Estimated by a model fitted to DFT

{"formula": "NiSi₂(110) [Fm3̄m]/InTe(110) [Fm3̄m] junction", "xc": "ML-estimated r²SCAN+rVV10", "W_sep [J/m^2]": 0.94}
{"formula": "Ir(111) [Fm3̄m]/ZnSnF₆(011̄2) [R3̄] junction", "xc": "ML-estimated r²SCAN+rVV10", "remark": "this method failed a lab check: work of separation", "W_sep [J/m^2]": 0.53}
{"formula": "Ag(110) [Fm3̄m]/CuGaSe₂(110) [I4̄2d] junction", "xc": "ML-estimated r²SCAN+rVV10", "remark": "this method failed a lab check: work of separation", "W_sep [J/m^2]": 1}
{"formula": "BaWO₄(101) [I4₁/a]/LuVO₄(110) [I4₁/amd] junction", "xc": "ML-estimated r²SCAN+rVV10", "W_sep [J/m^2]": 0.58}
{"formula": "FePt(001) [P4/mmm]/TaB₂(0001) [P6/mmm] junction", "xc": "ML-estimated r²SCAN+rVV10", "W_sep [J/m^2]": 6.12}
{"formula": "NiSb(0001) [P6₃/mmc]/MoGe₂(100) [Pnma] junction", "xc": "ML-estimated r²SCAN+rVV10", "W_sep [J/m^2]": 3.24}
{"formula": "HfZrO₄(001) [P2₁] [ferroelectric hafnia (100)]/SiO₂(001) [I4̄2d] junction", "xc": "ML-estimated r²SCAN+rVV10", "W_sep [J/m^2]": 3.07}
{"formula": "Cu₃Al(001) [Pmmn]/Cr₃C(011) [Pnma] junction", "xc": "ML-estimated r²SCAN+rVV10", "W_sep [J/m^2]": 4}
{"formula": "ThS₂(100) [Pnma]/CsPbBr₃(100) [Pm3̄m] junction", "xc": "ML-estimated r²SCAN+rVV10", "W_sep [J/m^2]": 0.54}
{"formula": "Rh(111) [Fm3̄m]/TaAs₂(201̄) [C2/m] junction", "xc": "ML-estimated r²SCAN+rVV10", "W_sep [J/m^2]": 3.47}
{"formula": "SmRh(110) [Pm3̄m]/V₃S(101) [I4̄2m] junction", "xc": "ML-estimated r²SCAN+rVV10", "W_sep [J/m^2]": 3.02}
{"formula": "Ti₅Si₃(101̄1) [P6₃/mcm]/PtSi(101) [Pnma] junction", "xc": "ML-estimated r²SCAN+rVV10", "W_sep [J/m^2]": 3.71}
{"formula": "Na(110) on YB6(111) (calcium hexaboride structure)", "xc": "ML-estimated r²SCAN+rVV10", "remark": "this method has passed no lab check, and failed one on pairs that react", "W_sep [J/m^2]": 0.86}
{"formula": "MgO(100) [Fm3̄m]/Rb₂Te(110) [Fm3̄m] junction", "xc": "ML-estimated r²SCAN+rVV10", "W_sep [J/m^2]": 0.3}
{"formula": "Cs₂O(101̄4) [R3̄m]/MgO(100) [Fm3̄m] junction", "xc": "ML-estimated r²SCAN+rVV10", "W_sep [J/m^2]": 0.58}
{"formula": "HfIr₃(100) [Pm3̄m]/Sr₂ZnN₂(110) [I4/mmm] junction", "xc": "ML-estimated r²SCAN+rVV10", "remark": "this method failed a lab check: work of separation", "W_sep [J/m^2]": 2.17}